Properties predicted by machine learning for real and hypothetical materials (not simulated directly):

Calculations on Sr4Pb4ScLa3V4O24 in P-43m with ML-DFT (r2SCAN) yield a density of 6.9 g/cm³. With ML-DFT (r2SCAN), we obtain for orthorhombic NaTlMnO4 in Imma a density of 6.4 g/cm³. Calculations on hexagonal Cr3Rh12Ga in P63/mcm with ML-DFT (r2SCAN) yield a density of 11 g/cm³. With ML-HSEsol, we obtain for monoclinic arsenic dioxide (AsO2) in C2/c a density of 4.5 g/cm³. With ML-DFT (r2SCAN), we obtain for Cs6Ca2Hf15MgN24 in P-1 a density of 8.6 g/cm³. Calculations on SnNb2Mo in Immm with ML-r2SCAN+rVV10 yield a density of 9 g/cm³. With ML-r2SCAN+rVV10, we obtain for monoclinic La8NiCu2 in C2/m a density of 6.7 g/cm³. With ML-r2SCAN+rVV10, we obtain for cubic Mg8U3Hg4TeO24 in Fm-3m a density of 7.4 g/cm³. Calculations on triclinic Rb2Bi2Se5 in P1 with ML-hybrid DFT (HSE06) yield a density of 5.2 g/cm³. Calculations on monoclinic Mn3Fe3SiSn2O9 in C2 with ML-r2SCAN+rVV10 yield a density of 5.2 g/cm³. With ML-r2SCAN+rVV10, we obtain for tetragonal LiN4 in I41/amd a density of 1.8 g/cm³. Calculations on monoclinic NaNbW2MoO12 in C2/c with ML-hybrid DFT (HSE06) yield a density of 5.5 g/cm³.